ML estimates for real and hypothetical materials

ML-r2SCAN run on largely disordered Tl3Ir on amorphous Al2O3 (remark: a learned potential made the glass) finished: unrelaxed work of separation = 0.43 J/m²
ML-r2SCAN run on HfBe electrode on ZrO2 (remark: a learned potential made the glass) finished: unrelaxed work of separation = 4.31 J/m²
ML-r2SCAN run on largely disordered Al3Ti on amorphous HfO2 (remark: a learned potential made the glass) finished: unrelaxed work of separation = 2.27 J/m²
ML-r2SCAN run on Pt3Ni on amorphous SiO2 (remark: a learned potential made the glass) finished: unrelaxed work of separation = 0.53 J/m²
ML-r2SCAN run on GaMo electrode on ZrO2 (remark: a learned potential made the glass) finished: unrelaxed work of separation = 1.04 J/m²
ML-r2SCAN run on crystalline Ag3WN4 electrode on HfSiO4 (remark: a learned potential made the glass) finished: unrelaxed work of separation = 1.11 J/m²
ML-r2SCAN run on crystalline OsPb electrode on HfSiO4 (remark: a learned potential made the glass) finished: unrelaxed work of separation = 0.24 J/m²
ML-r2SCAN run on Pt3Nb electrode on Al2O3 (remark: a learned potential made the glass) finished: unrelaxed work of separation = 1.69 J/m²
ML-r2SCAN run on largely disordered LuTi electrode on ZrO2, with 7 interfacial O atoms per nm² (remark: a learned potential made the glass) finished: unrelaxed work of separation = 4.38 J/m²
ML-r2SCAN run on crystalline HfTiN2 on amorphous ZrO2 (remark: a learned potential made the glass) finished: unrelaxed work of separation = 2.58 J/m²
ML-r2SCAN run on crystalline Cu3ScN4 on amorphous HfSiO4 (remark: a learned potential made the glass) finished: unrelaxed work of separation = 1.30 J/m²
ML-r2SCAN run on crystalline NiW electrode on ZrO2 (remark: a learned potential made the glass) finished: unrelaxed work of separation = 3.09 J/m²
ML-r2SCAN run on crystalline W3Zn electrode on Al2O3 (remark: a learned potential made the glass) finished: unrelaxed work of separation = 2.42 J/m²
ML-r2SCAN run on crystalline Tc3Pt electrode on Al2O3, with 2 interfacial O atoms per nm² (remark: a learned potential made the glass) finished: unrelaxed work of separation = 1.74 J/m²
ML-r2SCAN run on crystalline Ti on amorphous ZrO2 with 7 O/nm² between them (remark: a learned potential made the glass) finished: unrelaxed work of separation = 4.06 J/m²
ML-r2SCAN run on largely disordered BeRh on amorphous Al2O3 (remark: a learned potential made the glass) finished: unrelaxed work of separation = 2.56 J/m²
ML-r2SCAN run on crystalline ZrVN2 electrode on HfSiO4 (remark: a learned potential made the glass) finished: unrelaxed work of separation = 1.35 J/m²
ML-r2SCAN run on Sb3Zn on amorphous HfO2 (remark: a learned potential made the glass) finished: unrelaxed work of separation = 0.50 J/m²
ML-r2SCAN run on crystalline NbMgC2 electrode on HfO2, with 7 interfacial O atoms per nm² (remark: a learned potential made the glass) finished: unrelaxed work of separation = 3.12 J/m²
ML-r2SCAN run on MgCo electrode on HfO2 (remark: a learned potential made the glass) finished: unrelaxed work of separation = 1.92 J/m²
ML-r2SCAN run on crystalline HfNbN2 electrode on HfSiO4 (remark: a learned potential made the glass) finished: unrelaxed work of separation = 0.69 J/m²
ML-r2SCAN run on crystalline Mo3ScC4 on amorphous Al2O3 with 7 O/nm² between them (remark: a learned potential made the glass) finished: unrelaxed work of separation = 2.14 J/m²
ML-r2SCAN run on Zr3Nb electrode on ZrO2 (remark: a learned potential made the glass) finished: unrelaxed work of separation = 4.14 J/m²
ML-r2SCAN run on Lu3Ca electrode on Al2O3 (remark: a learned potential made the glass) finished: unrelaxed work of separation = 3.68 J/m²
ML-r2SCAN run on OsMo electrode on Al2O3 (remark: a learned potential made the glass) finished: unrelaxed work of separation = 2.33 J/m²
ML-r2SCAN run on PtCa electrode on ZrO2, with 4.5 interfacial O atoms per nm² (remark: a learned potential made the glass) finished: unrelaxed work of separation = 3.24 J/m²
ML-r2SCAN run on ZrSn electrode on HfO2 (remark: a learned potential made the glass) finished: unrelaxed work of separation = 1.72 J/m²
ML-r2SCAN run on HfV on amorphous Al2O3 with 2 O/nm² between them (remark: a learned potential made the glass) finished: unrelaxed work of separation = 3.39 J/m²
ML-r2SCAN run on RuV electrode on ZrO2 (remark: a learned potential made the glass) finished: unrelaxed work of separation = 2.99 J/m²
ML-r2SCAN run on CoPt on amorphous HfO2 (remark: a learned potential made the glass) finished: unrelaxed work of separation = 1.79 J/m²
ML-r2SCAN run on Mo3Pb electrode on HfO2 (remark: a learned potential made the glass) finished: unrelaxed work of separation = 0.68 J/m²
ML-r2SCAN run on Be3Al electrode on SiO2 (remark: a learned potential made the glass) finished: unrelaxed work of separation = 1.45 J/m²